Within ML-r2SCAN+rVV10, C14H10Cl3N5O4 (P-1) is found to have a cohesive energy of 4.91 eV atom⁻¹.